Wherever a method is named below, the value is a machine-learned estimate of what it would give, not a calculation or measurement. Some random noise has been added.

In ML-predicted r²SCAN, the relaxed work of separation (impurity left on the energetically preferred surface) associated with the Zn(0001)-on-W-terminated WC(0001) interface carrying Si at 5.9 atoms per nm² (remark: not checked against measurements) is 2.4 J m-2.
For interstitial Al next to interstitial N in diamond-cubic Ge (Fd-3m), ML-predicted HSE06 gives the binding energy (positive if they attract) (between neutral defects) as 2.9 eV.
Based on ML-predicted HSE06, the E_bind (neutral pair from neutral constituents, energy cost of separating the pair) for the Cu-Si pair (Cu(i)–Si(O)) in monoclinic gallium oxide is estimated at 0.7 eV.
In this work, the segregation energy (dopant energy at the best interface site minus that inside the semiconductor) for Be on a host lattice site at the NbGe2/Si(111) interface (remark: an idealized interface) at the ML-predicted r²SCAN level is -1.6 eV.
If ML-predicted r²SCAN is used for an extra N atom between lattice sites at the interface of SiGe(100) with an overlayer of CoSi (FeSi type) (remark: an idealized interface), the resulting interface segregation energy (lowest-energy interface site minus semiconductor bulk site) is -1.96 eV.
In the case of the Co_i defect placed at the Ni3Ge (Cu3Au type)-on-Si(110) interface (remark: an idealized interface), the interface segregation energy (referenced to the dopant inside the semiconductor, negative if the best interface site attracts it) from ML-predicted r²SCAN is about -1.98 eV.
In the ML-predicted HSE06 description of S on Si's site next to interstitial Hf in zinc-blende SiGe (F-43m, an ordered alloy), the complex binding energy (energy released on pairing) for neutral pair from neutral constituents is 2.2 eV.
Our ML-predicted HSE06 estimate of the binding energy (positive if they attract) (between neutral defects) for In on Si's site next to interstitial Nb in zinc-blende SiGe (F-43m, an ordered alloy) is 1.4 eV.
Method: ML-predicted HSE06; property: pairing energy (neutral pair from neutral constituents, positive means attraction); structure: Mn_i-Bi_B in cubic boron arsenide (F-43m); value: about 0.23 eV.
The short answer is that the ML-predicted HSE06 binding energy (positive if they attract) (between neutral defects) for the Ti–Se complex (Ti$_{\mathrm{Mo}}$–Se$_{\mathrm{S}}$) in 2H-molybdenum disulfide (P6$_3$/mmc, No. 194) is 0.19 eV.
What does ML-predicted r²SCAN give for the interfacial work of separation of RuAl(110)/NbB(111) with B at a coverage of 2/3 ML between film and substrate (remark: not checked against measurements)? about 3.7 J m-2.
The ML-predicted HSE06 functional places the incremental binding energy (separate cluster and interstitial minus the combined complex, all neutral) for an extra O atom between lattice sites added to the vacancy-dopant cluster SbV in diamond cubic elemental silicon (Fd3̄m) at 2.3 eV.
If you need the interfacial work of separation for In(101) on TiN(110) with 1.3e15 atoms/cm² of O trapped beneath the film (remark: this method has passed no lab check, and failed one on pairs that react), ML-predicted r2SCAN+rVV10 gives about 1.1 J m-2.
Note that the ML-predicted r2SCAN+rVV10 relaxed work of separation (cost per unit area of detaching the film, with the impurity on the more favourable face) for a layer of Au(001) on a substrate of LiTaO3(10-10) with an amount of Mg equivalent to 1.18 ML sandwiched between them (remark: this method failed a lab check: a work of adhesion's change between two substrates) is 0.7 J m-2.
Next is Br on O's site next to Sb on O's site in theta-Al2O3 (C2/m), where ML-predicted HSE06 puts the pair binding energy (positive if bound) for neutral pair from neutral constituents at 1.7 eV.
